Neural-network predictions for materials that may not exist (not simulated directly):

Q: What does ML-r²SCAN+rVV10 give for the (120) surface of Zn5SeS4 (I-4)?
A: The ionization potential is 6.24 eV.

Q: What does ML-r²SCAN give for the (001) face of Si₅P₄O₁₆ (Pmmm)?
A: The ionization potential is 6.72 eV.

Task: estimate the ML-r²SCAN result for the (101̄0) face of MoAlBaKO₆ (P6₃mc).
Answer: ionization potential 4.75 eV

Q: What does ML-r²SCAN+U give for the (101̄4) face of MnSrO₂ (R3̄m)?
A: The ionization potential is 3.03 eV.